## PbSn0.25Hf0.75O3/LaSc0.75Al0.25O3 interface, (001) orientation, at the in-plane lattice constant of SrZrO3
an ML model of a dielectric-dependent hybrid + SOC results
remark: this method failed a lab check
conduction band offset Ec(second layer) − Ec(first layer): 2.09 eV

## a-Si37.6Y2.4O22.2N37.8
ML-r2SCAN with HSE06's shift results
remark: a learned potential made the glass; this method failed a lab check
estimated optical band gap Eg from the Tauc plot: 4.72 eV